A fitted model's guesses for real and hypothetical materials:

According to ML-r2SCAN+rVV10 with HSE06 band edges, the interface between Fe(110) and fluorite-type BaF2(110) has a Schottky barrier height for electrons of 3.0 eV.